1. (112) Co2N surface (No. 58): ML-r2SCAN meta-GGA work function 4.74 eV